All results below come from a machine-learned surrogate that estimates what the named method would give; none is a calculation or measurement. Some random noise has been added.

Evaluating the dopant segregation energy (positive if the dopant prefers the semiconductor interior to every interface site) for the Pd_i defect at the Ti/Ge(110) interface (remark: an idealized interface) with estimated r2SCAN gives -1.9 eV.
If estimated r2SCAN is used for Ta at an interstitial site at the interface of Si(111) with an overlayer of Cr (bcc) (remark: an idealized interface), the resulting dopant segregation energy (best interface site relative to the semiconductor interior, negative if the interface is preferred) is -3.2 eV.
Using estimated r2SCAN, we find that the work of adhesion (energy per area to part the interface into relaxed surfaces, leaving the impurity where the energy is lower) for the interface between Ni(111) and N-ended ε-Fe2N-type Ta2N(11-21) containing 2.9 atoms of N per square nanometre (remark: not checked against measurements) is 2.43 J/m2.
Within the estimated r2SCAN+rVV10 approximation, the work of separation for Ag(111) deposited over 0.86 ML of Zr on Ti-ended Mn5Si3-type Ti5Si3(0001) (remark: this method has passed no lab check, and failed one on pairs that react) takes the value 2.57 J/m².
